Surrogate-model predictions

ML-predicted r2SCAN+rVV10 gives a film of Ta (110) on BaWO₄ (001) (remark: this method failed a lab check: a work of adhesion's change between two substrates) an ideal work of separation (W_sep) of 1.7 J m⁻². ML-predicted r2SCAN+rVV10 predicts that Co₂MnSi (110) [Fm-3m] deposited on Ta₂C (01-11) [P-3m1] has a separation work of 3.8 J m⁻². ML-predicted r2SCAN+rVV10 gives Fd-3m LaRh2(110) on Pm-3m ScPd3(110) a separation work of 3.9 J m⁻². ML-predicted r2SCAN+rVV10 predicts that Mg (10-10) [P6₃/mmc] deposited on Zr (10-11) [P6₃/mmc] has a separation work of 2.2 J m⁻². ML-predicted r2SCAN+rVV10 predicts that Ag₂SiS₃ (001) [P2₁/c] deposited on CdZnTe₂ (100) [P-4m2] [zincblende (110)] has a separation work of 0.4 J m⁻². ML-predicted r2SCAN+rVV10 predicts that TbHg (110) [Pm-3m] deposited on YZn (100) [Pm-3m] has a separation work of 2.4 J m⁻². ML-predicted r2SCAN+rVV10 gives RhSi (110) [P2₁3] deposited on TaP (103) [I4₁md] a separation work of 2.1 J m⁻². ML-predicted r2SCAN+rVV10 predicts that Pd₄S (100) [P-42₁c] deposited on In (110) [I4/mmm] has a separation work of 3 J m⁻². ML-predicted r2SCAN+rVV10 predicts that BaZnOS (010) [Cmcm] deposited on CaH₂ (011) [Pnma] has a separation work of 0.5 J m⁻². ML-predicted r2SCAN+rVV10 gives PdCoO₂ (0001) [R-3m] deposited on GeTe (11-20) [R3m] (remark: this method failed a lab check: work of separation) a separation work of 3 J m⁻². ML-predicted r2SCAN+rVV10 predicts that Al (100) [Fm-3m] deposited on BaPdS₂ (110) [Cmcm] (remark: this method failed a lab check: work of separation) has a separation work of 0.6 J m⁻². ML-predicted r2SCAN+rVV10 gives CuMnAs (001) [P4/nmm] deposited on Ba₂SnO₄ (001) [I4/mmm] (remark: this method failed a lab check: work of separation) a separation work of 0.9 J m⁻².